Predictions of a model fitted to DFT for possibly hypothetical materials.

ML-DFT-r2SCAN run on BeCaSi₂As₄ [I-4, #82] finished: isotopically pure average lattice thermal conductivity at 300 K (r2SCAN, BTE) = 3.18 W/(m·K)
ML-HSE06 with spin–orbit coupling run on interface of InₓGa₁₋ₓAs (x = 0.75) with GaP₁₋ₓSbₓ (x = 0.625), coherently strained to (001)-oriented GaSb (remark: this method failed a lab check) finished: valence band lineup (In₀.₇₅Ga₀.₂₅As measured from GaP₀.₃₇₅Sb₀.₆₂₅) = -0.38 eV
ML-evGW0 run on C16H12N2S3 [P-1] finished: predicted Eg = 3.81 eV
ML-DFT-r2SCAN run on Ta10V14AlSn7H2 [Pmmm] finished: predicted Eg = 0.00 eV
ML-r2SCAN+rVV10 run on Cs₂Cu₃InTe₄ [C2/c, #15] finished: electron band mass = 0.35 m_e
ML-r2SCAN+rVV10 run on amorphous N65Ta35 oxide (remark: a learned potential made the glass) finished: density (d) = 5.15 g cm⁻³
ML-r2SCAN with HSE06's shift run on amorphous (HfO₂)₀.₈₃(Y₂O₃)₀.₁₀₅(Al₂O₃)₀.₀₆₄ (remark: a learned potential made the glass; this method failed a lab check) finished: predicted Tauc-plot optical bandgap = 5.54 eV
ML-DFT-HSE06 run on WMoS₄ [P-6m2, #187], H at an interstitial site (remark: further charges may be stable) finished: (0/+) level relative to the valence band maximum = 0.96 eV
ML-r2SCAN+rVV10 run on CaCl₂O₄ homobilayer (remark: this method failed a lab check) finished: W_sep = 0.309 J/m²
ML-r2SCAN with HSE06 band edges run on Sr₂In₂O₃ [I-43m, #217], La at the Sr position (remark: further charges may be stable) finished: (0/+) level relative to the valence band maximum = 1.06 eV
ML-r2SCAN+rVV10 with HSE06 band edges run on CaAs [P-62m, #189], Se at the As position (remark: further charges may be stable) finished: (0/+) level relative to the valence band maximum = 0.07 eV
ML-DFT-r2SCAN run on La₂EuY₂Al₃O₁₂ [Ia-3d, #230] finished: K0 = 172 GPa